orthorhombic Pt5In2Al in No. 55 by ML-DFT-r2SCAN → dielectric loss factor ε″ at 633 nm wavelength 24